Machine-learning estimates, not calculations

| formula | theory | remark | interface separation energy [J m-2] |
|---|---|---|---|
| Ir(110) [Fm-3m]/Ar(110) [Fm-3m] stack | ML-predicted r2SCAN+rVV10 | this method failed a lab check: work of separation | 0.24 |